However they are worded, all statements below give machine-learned estimates of the named method's results, not calculations or measurements. Some random noise has been added.

Note that the ML-HSE06 association energy for neutral defects (energy released on pairing) for a Br–S defect pair (Br_O–S_i) in rhombohedral lanthanum aluminum oxide (R-3c) is about 3.2 eV.
For a pair made of a La substitutional on Hf and a Re substitutional on Hf (La_Hf–Re_Hf) in monoclinic hafnium dioxide (P21/c), the association energy (neutral pair from neutral constituents, positive = bound) at the ML-HSE06 level of theory is 1.7 eV.
Turning to a titanium–silver defect pair (Ti_i–Ag_i) in 2H-tungsten diselenide, the ML-HSE06 binding energy (positive if they attract) (between neutral defects) amounts to 0.76 eV.
Based on ML-HSE06, the binding energy Eb for neutral pair from neutral constituents (positive if bound) for F(i)–Bi(Ti) in anatase (titanium dioxide) is estimated at about 3.41 eV.
The table lists the ML-HSE06 E_b for neutral pair from neutral constituents (positive if bound) for Br on O's site next to interstitial Hf in rhombohedral LaAlO3 (R-3c) as -0.2 eV.
The ML-HSE06 number for the binding energy (positive if they attract) (between neutral defects) of a pair made of a Te-on-F substitution and a Si-on-F substitution in cubic CaF2 is about 2.55 eV.
Within ML-HSE06, the binding energy of the complex (energy released on pairing) for neutral defects for Na on Hf's site next to S on O's site in monoclinic HfO2 (P21/c) comes to about 2.3 eV.
The ML-HSE06 number for the E_bind (neutral defects, positive = bound) of the vacancy-palladium pair (Vac_{Hf}–Pd_{Hf}) in zircon-type hafnium orthosilicate is 1.42 eV.
Applied to the Si–As complex (Si_O–As_Cu) in cuprite Cu₂O, ML-HSE06 gives the Eb (positive means attraction) for neutral defects as 1.3 eV.
The entry for 1L-MoS2 containing one Mo atom adsorbed on the sheet and C at a site normally held by S as nearest neighbours records the ML-HSE06 neutral-state binding energy as 2.67 eV.
Evaluating the binding energy (positive if they attract) (between neutral defects) for the (Va_F–Bi_F) defect complex in cubic CaF₂ (Fm3̄m) with ML-HSE06 gives about 3.22 eV.
In the ML-HSE06 description of the complex formed by the palladium interstitial and the platinum interstitial in 2H-tungsten diselenide, the pairing energy for neutral defects (> 0 is attractive) is about 0.55 eV.
The ML-HSE06 E_b (neutral defects, energy cost of separating the pair) for interstitial Na next to interstitial Pt in wurtzite AlN (P63mc) is about 2.91 eV.
Property: Eb (neutral defects, > 0 is attractive); system: interstitial C adjacent to interstitial Ru (Cᵢ–Ruᵢ) in C-type Y₂O₃; ML-HSE06 value: 4.8 eV.
In the case of a Pd–N defect pair (Pd$_{i}$–N$_{i}$) in rutile tin dioxide, the binding energy (neutral pair from neutral constituents, > 0 is attractive) from ML-HSE06 is 2.9 eV.
Estimated binding energy (positive if they attract) (between neutral defects) for the complex formed by a Br dopant on an O site and a Br dopant on an O site in zinc oxide (ML-HSE06): about -0.7 eV.
